Estimated by a model fitted to DFT

4H-SiC, nearest-neighbor pair of P at a Si site and substitutional Al on the C sublattice | ML-predicted HSE06 | fixed-charge binding energy (q = +2) 0.46 eV
polar orthorhombic HfO2, oxygen vacancy paired with interstitial lithium | estimated HSE06 | binding energy of the pair in charge state -3 1.13 eV
3C-GaP, Ge_Ga substitutional defect as a nearest neighbour of the Re-on-Ga substitution | estimated HSE06 | binding energy (positive if they attract) (Ge_Ga(+1) + Re_Ga(0) → Ge_Ga–Re_Ga(+1)) 0.08 eV
MgO in Fm-3m, Nb occupying one Mg site and a single Cr interstitial side by side | estimated HSE06 (remark: shallow levels aren't counted) | +5/+4 thermodynamic level (from VBM) 1.88 eV
α-Al2O3, Be substituting for Al paired with the O vacancy | ML-predicted HSE06 | Fermi-level-dependent binding energy at the valence band's top 0.06 eV
tetragonal GeO2, Ta on Ge's site next to interstitial Cl | estimated HSE06 | E_B (neutral) 2.36 eV
bulk 2H-MoS2, Re replacing a Mo atom beside La on the Mo site | surrogate HSE06 | pair binding energy (La_Mo(-1) + Re_Mo(+1) → La_Mo–Re_Mo(0)) 0.53 eV
germanium, substitutional Zn on the Ge sublattice paired with Zn at a Ge site | ML-predicted HSE06 | binding energy in the neutral charge state -0.11 eV
bixbyite In2O3 in Ia-3, interstitial vanadium (V, which isn't a vacancy) next to interstitial vanadium (V, which isn't a vacancy) | surrogate HSE (remark: shallow levels aren't counted) | (5+/4+) transition level above the valence band 1.28 eV
ordered zinc-blende Si0.5Ge0.5 in F-43m, vanadium hopping between interstitial positions, q=-1 | ML-r2SCAN meta-GGA | migration barrier 1.21 eV
wurtzite GaN, C on N's site next to Mo on Ga's site | surrogate HSE06 | binding energy with pair and constituents neutral 2.73 eV
α-quartz SiO2, F at an interstitial site with Li at an interstitial site as its nearest neighbour | surrogate HSE06 | stabilization energy of the pair in F_i(-1) + Li_i(+1) → F_i–Li_i(0) 1.49 eV
diamond cubic Si in Fd-3m, No. 227, substitutional tellurium impurity neighboring the vanadium interstitial | ML-DFT-HSE06 | binding energy (positive if they attract) (Te_Si(+1) + vanadium_i(+1) → Te_Si–vanadium_i(+2)) 0.34 eV
Hf0.5Zr0.5O2 in hafnia's polar orthorhombic form, with Hf and Zr in alternate (001) planes, interstitial Na paired with an O interstitial | ML-estimated HSE06 | binding energy (Fermi level at the conduction band's bottom) 0.44 eV
zinc-blende GaAs, complex of Cu substituting for Ga and one F atom in an interstitial position at nearest-neighbour separation | ML-HSE06 | defect-pair binding energy for Cu_Ga(0) + F_i(-1) → Cu_Ga–F_i(-1) 0.53 eV
zinc-blende ZnSe, Ca_Zn-Li_Zn complex | ML-HSE06 | binding energy for all-neutral constituents 0.11 eV
wurtzite AlN, first-neighbour pair formed by a single As atom replacing N and one Ta atom in place of a host Al atom | estimated HSE06 | binding energy (positive if they attract) (As_N(+2) + Ta_Al(+2) → As_N–Ta_Al(+4)) -1.2 eV
C in Fd-3m, Mg at a C site paired with an O_i interstitial | ML-predicted HSE06 (remark: shallow levels aren't counted) | ε(-1/-2) − E_V 4.21 eV
hexagonal BN, N on the B sublattice with Sr on the B sublattice as its nearest neighbour | surrogate HSE06 (remark: shallow levels aren't counted) | thermodynamic charge transition level (-1/-2) from the valence band 5.11 eV
monoclinic ZrO2 in P21/c, Nb on Zr's site next to interstitial vanadium (V, which isn't a vacancy) | ML-estimated DFT-HSE06 | association energy for Nb_Zr^× + vanadium_i^× ⇌ (Nb_Zr-vanadium_i)^× (> 0 is attractive) 0.59 eV
TiO2, Ag_Ti + V_Ti complex with charge -6, rutile | ML-estimated HSE06 | energy barrier for diffusion (excluding formation) 1.68 eV
InGaZnO4 in P2/m, complex of Sn at a site normally held by Zn and a single N interstitial at nearest-neighbour separation, an ordered alloy | ML-predicted HSE06 | charge-conserving binding energy for Sn_Zn(+2) + N_i(+1) → Sn_Zn–N_i(+3) -0.88 eV
rutile SnO2, C_Sn substitution beside C replacing a Sn atom | ML-HSE06 | binding energy (positive if they attract) (Fermi level at the valence band's top) 1.53 eV
β-Si3N4, Ta atom occupying a Si site paired with a H interstitial | ML-HSE06 | neutral complex dissociation energy 3.05 eV